According to ML-r2SCAN+rVV10, a-As25S25Se31Ti19 (remark: a learned potential made the glass) has a Young's modulus of 26.8 GPa.
According to ML-r2SCAN+rVV10, a-Ta0.7Y0.3O2.2 (remark: a learned potential made the glass) has a Young's modulus of 98 GPa.
According to ML-r2SCAN+rVV10, amorphous Sb86W14 oxide (remark: a learned potential made the glass) has a Young's modulus of 69 GPa.
At the ML-r2SCAN+rVV10 level, a-Al0.51B0.31Hf0.18O1.59 (remark: a learned potential made the glass) shows a Young's modulus of 121 GPa.
According to ML-r2SCAN, amorphous Co77B11Cr8Si4 (remark: a learned potential made the glass; the modulus is about 15% above a fully relaxed glass's) has a Young's modulus of 164 GPa.
According to ML-r2SCAN+rVV10, a-C–H (83 at.% C and 17 at.% H, 1.731 g/cc) (remark: a learned potential made the glass) has a Young's modulus of 137 GPa.
At the ML-r2SCAN+rVV10 level, amorphous Nb37Ba26Ti23Sc14 oxide (remark: a learned potential made the glass) shows a Young's modulus of 72 GPa.
According to ML-r2SCAN+rVV10, amorphous silicon-hydrogen (90 at.% Si and 10 at.% H, 2.656 g/cc) (remark: a learned potential made the glass) has a Young's modulus of 136 GPa.
According to ML-r2SCAN+rVV10, amorphous Ge3Te84Se13 (remark: a learned potential made the glass) has a Young's modulus of 18.4 GPa.
At the ML-r2SCAN+rVV10 level, amorphous Co62Ca38 oxide (remark: a learned potential made the glass) shows a Young's modulus of 79 GPa.
At the ML-r2SCAN+rVV10 level, amorphous 69.6SiO2–21.7SrO–6P2O5–2.7Al2O3 (mol%) (remark: a learned potential made the glass) shows a Young's modulus of 59 GPa.
According to ML-r2SCAN+rVV10, amorphous Hf62C27Al11 oxide (remark: a learned potential made the glass) has a Young's modulus of 121 GPa.
According to ML-r2SCAN+rVV10, a-Bi22Se4Zn74 (remark: a learned potential made the glass) has a Young's modulus of 48.7 GPa.
At the ML-r2SCAN+rVV10 level, a-As18P15Ta27Te40 (remark: a learned potential made the glass) shows a Young's modulus of 39.4 GPa.
At the ML-r2SCAN+rVV10 level, a-HfAlOxNy (Hf:Al = 74:26, O:N = 50:50) (remark: a learned potential made the glass) shows a Young's modulus of 168 GPa.
According to ML-r2SCAN+rVV10, a-Hf0.68Al0.21Zr0.11O1.895 (remark: a learned potential made the glass) has a Young's modulus of 152 GPa.
According to ML-r2SCAN+rVV10, a-Hf0.61Zr0.31Al0.08O1.96 (remark: a learned potential made the glass) has a Young's modulus of 147 GPa.
At the ML-r2SCAN+rVV10 level, a-Zn0.78Si0.16B0.06O1.19 (remark: a learned potential made the glass) shows a Young's modulus of 83 GPa.
According to ML-r2SCAN+rVV10, amorphous La53Al24Mg23 oxide (remark: a learned potential made the glass) has a Young's modulus of 92 GPa.
According to ML-r2SCAN+rVV10, a-Ge24Sb13Se21Te42 (remark: a learned potential made the glass) has a Young's modulus of 20.3 GPa.
At the ML-r2SCAN level, a-B18Co3Ni56P23 (remark: a learned potential made the glass; the modulus is about 15% above a fully relaxed glass's) shows a Young's modulus of 140 GPa.
At the ML-r2SCAN+rVV10 level, amorphous Si42Hf34Al24 oxide (remark: a learned potential made the glass) shows a Young's modulus of 98 GPa.
At the ML-r2SCAN+rVV10 level, a-SiNbOxNy (Si:Nb = 76:24, O:N = 50:50) (remark: a learned potential made the glass) shows a Young's modulus of 141 GPa.
At the ML-r2SCAN+rVV10 level, a-Ag20Se54Zr26 (remark: a learned potential made the glass) shows a Young's modulus of 45.9 GPa.